Machine-learning estimates, not calculations

Formula & Case & Method & Pairing energy (Liᵢ• + Oᵢ′ -> (Liᵢ–Oᵢ)×, > 0 is attractive) [eV] \\
\hline
α-quartz silica & complex formed by an oxygen interstitial and a lithium interstitial & surrogate hybrid DFT (HSE06) & 1.67 \\